Predictions of a model fitted to DFT for known or invented materials (not calculations).

We ran ML-HSE06 hybrid DFT on TlCaBiBr6 (space group P312) and found that its estimated band gap E_g is 3.56 eV.
When Mn2ZnH15C17O2 (space group P3) is calculated with ML-HSE06 hybrid DFT, the estimated band gap E_g is 3.36 eV.
When Nb4TaC4 (space group I4/m) is calculated with ML-HSE06 hybrid DFT, the estimated band gap E_g is 0.00 eV.
When Ba3LiLuFe4Te2Se7 (space group P-3) is calculated with ML-HSE06 hybrid DFT, the estimated band gap E_g is 1.83 eV.
We ran ML-HSE06 hybrid DFT on C9H14Cl4 (space group P-1) and found that its estimated band gap E_g is 5.78 eV.
When YInGaN3 (space group R3) is calculated with ML-G0W0 with spin-orbit coupling, the estimated band gap E_g is 2.28 eV.
We ran ML-DD-RSH-CAM with spin-orbit coupling on Mg3ZnTe4 (space group I-4m2) and found that its estimated band gap E_g is 3.17 eV.
When K3Rb9Ac8La4F48 (space group Pba2) is calculated with ML-HSE06 hybrid DFT, the estimated band gap E_g is 8.23 eV.
When NaGaAgBTe4 (space group P-1) is calculated with ML-HSE06 with spin-orbit coupling, the estimated band gap E_g is 1.49 eV.
When Hf14ScGe10N33 (space group P-3m1) is calculated with ML-GW (G0W0 from r2SCAN), the estimated band gap E_g is 2.41 eV.
When Zr3ZnN (space group P4/mmm) is calculated with ML-HSE06 hybrid DFT, the estimated band gap E_g is 0.00 eV.
When Mn2Cr(PO4)3 (space group C2/c) is calculated with ML-HSE06 hybrid DFT, the estimated band gap E_g is 2.48 eV.